Rough figures, taken from calculations and perturbed at random

When a defect pair of substitutional Re on the W site and substitutional N on the Se site in 2H-tungsten diselenide is calculated with approximate HSE (remark: the donor level of Re_W is probably too deep), the binding energy of the complex (positive if bound) for neutral defects is 0.75 eV.

We ran approximate HSE on Be on B's site next to O on N's site in h-BN [P63/mmc] (remark: at or just beyond a band edge in HSE06) and found that its acceptor ionization energy (0/-) is 5.62 eV.

When a defect pair of substitutional Sc on the Mg site and substitutional N on the O site in rock salt magnesia is calculated with approximate HSE, the double donor level (2+/+) above Ev is 0.04 eV.

We ran approximate HSE on a defect pair of substitutional Ta on the Hf site and substitutional Si on the Hf site in HZO [#7] (atomically ordered alloy) (remark: some electrons of Si_Hf–Ta_Hf(-2) may be the host's own) and found that its double acceptor level (-/2-) below Ec is 0.88 eV.

When a defect pair of a Zn vacancy and substitutional In on the Zn site in sphalerite zinc(II) selenide is calculated with approximate HSE, the binding energy of the complex (positive if bound) for Fermi energy at mid-gap is 0.81 eV.

We ran approximate HSE on Sc on Zr's site next to Y on Zr's site in monoclinic ZrO2 [P21/c] (remark: the host may rearrange around Sc_Zr–Y_Zr(0); the host may rearrange around Sc_Zr(+1); the host may rearrange around Y_Zr(+1)) and found that its binding energy of the complex (positive if bound) for Fermi level at the host's own trapped hole's level is 1.13 eV.

We ran approximate HSE on a defect pair of substitutional Li on the Ga site and substitutional As on the N site in wurtzite gallium(III) nitride (remark: As_N–Li_Ga can rearrange into a lower defect) and found that its double acceptor level (-/2-) above Ev is 1.76 eV.

When Be on Al's site next to interstitial H in wurtzite AlN [P63mc] is calculated with approximate HSE, the binding energy of the complex (positive if bound) for (Be_Al–H_i)^{0} from Be_Al^{-} + H_i^{+} is 2.32 eV.

When W migration by the vacancy mechanism in SnO2 [P42/mnm] (rutile, on Sn's site, paired with a vacancy of Sn, charge -2) is calculated with approximate r²SCAN, the [0 0 1] migration barrier is 3.85 eV.

We ran approximate HSE on a defect pair of substitutional Y on the Ti site and substitutional Y on the Ti site in anatase titania [#141] and found that its double acceptor level (-/2-) above Ev is 1.13 eV.

We ran approximate HSE on a defect pair of substitutional N on the O site and substitutional N on the O site in zircon-type hafnium orthosilicate and found that its donor level (+/0) above Ev is 2.19 eV.

When a defect pair of substitutional P on the Si site and substitutional F on the O site in α-quartz silicon dioxide [#154] is calculated with approximate HSE, the binding energy of the complex (positive if bound) for (F_O–P_Si)^{2-} from F_O^{-} + P_Si^{-} is -0.25 eV.